Provenance: each value below was estimated by a machine-learned model emulating the named method, and none was calculated or measured. Some random noise has been added.

In the ML-r2SCAN description of a single Zn interstitial where Co meets SiGe(110) (remark: an idealized interface), the segregation energy per atom (most stable interface position minus a position inside the semiconductor) is -2.57 eV.
In ML-r2SCAN, the dopant segregation energy (positive if the dopant prefers the semiconductor interior to every interface site) associated with one vanadium atom in an interstitial position at the Sc$_{0.9}$Al$_{0.1}$O$_{1.5}$/Si(001) interface (remark: an idealized interface; a learned potential made the glass) is -1.4 eV.
The table lists the ML-r2SCAN dopant segregation energy (positive if the dopant prefers the semiconductor interior to every interface site) for an interstitial N atom at the interface of Si(110) with an overlayer of Cd (remark: an idealized interface) as -1.89 eV.
ML-r2SCAN | one Ta atom in an interstitial position at the boundary between Si(110) and a film of WGe$_2$ (remark: an idealized interface) | best-site segregation energy (interface minus semiconductor interior) | -1.4 eV
The ML-r2SCAN data give the minimum segregation energy (interface minus semiconductor interior, at the most favourable site) for a single As atom replacing Si placed at the Y$_5$Ge$_3$-on-Si(001) interface (remark: an idealized interface) as about -1.2 eV.
ML-r2SCAN | the Ni (fcc)/Si(001) heterointerface hosting In on the Si sublattice (remark: an idealized interface) | interfacial segregation energy | about -2.34 eV
This section concerns an interface between AlO$_{1.29}$N$_{0.14}$ and Si(001) containing Se on a host lattice site (remark: an idealized interface; a learned potential made the glass), whose dopant segregation energy (positive if the dopant prefers the semiconductor interior to every interface site) in ML-r2SCAN is -0.90 eV.
Property: solute segregation energy (energy with the dopant at its preferred interface site less that with it in the semiconductor); system: Bi substituting for Ge at the interface between TiSi and Ge(111) (remark: an idealized interface); ML-r2SCAN value: about -1.7 eV.
ML-r2SCAN puts the bulk-to-interface transfer energy (dopant energy at the best interface site minus that in the semiconductor) for an interstitial Pt atom placed at the PtIn$_2$ (relaxed from COD 9009697)-on-Si(001) interface (remark: an idealized interface) at about -1.5 eV.
For In occupying one Si site at the interface of MoNi$_4$ (relaxed from COD 1523776) on Si(111) (remark: an idealized interface), ML-r2SCAN gives the interfacial segregation energy (energy at the preferred interface site, taking the semiconductor interior as zero) as -1.02 eV.
For the interfacial segregation energy for one B atom in an interstitial position at the Ge(001) face beneath a layer of LaGe (remark: an idealized interface), the ML-r2SCAN value is -3.1 eV.
As for BaGe (relaxed from COD 2311050) on Si(001) with an extra Cl atom between lattice sites at the interface (remark: an idealized interface), the solute segregation energy (energy with the dopant at its preferred interface site less that with it in the semiconductor) with ML-r2SCAN comes out at -6.44 eV.
The segregation energy (minimum dopant energy over interface sites minus its energy within the semiconductor) for one In atom in place of a host Si atom at the plane of contact between ScNi$_2$Ga and Si(111) (remark: an idealized interface), according to ML-r2SCAN, is -1.6 eV.
With the ML-r2SCAN functional, the segregation energy per dopant atom for substitutional Be on the Si site at the boundary between SiGe(110) and a film of Ir (fcc) (remark: an idealized interface) works out to -1.19 eV.
Our ML-r2SCAN estimate of the segregation energy (negative when the best interface site is more stable than a site inside the semiconductor) for one Zn atom in place of a host Si atom at the interface that SiGe(001) forms with ZrSi$_2$ (remark: an idealized interface) is about -0.7 eV.
The value we adopt for the ML-r2SCAN solute segregation energy (energy with the dopant at its preferred interface site less that with it in the semiconductor) of the ZrPt$_3$/Si(111) heterointerface hosting substitutional C on the Si site (remark: an idealized interface) is -0.42 eV.
For a single Ag interstitial where Ru meets Si(110) (remark: an idealized interface), the dopant segregation energy (positive if the dopant prefers the semiconductor interior to every interface site) expected from ML-r2SCAN is -1.8 eV.
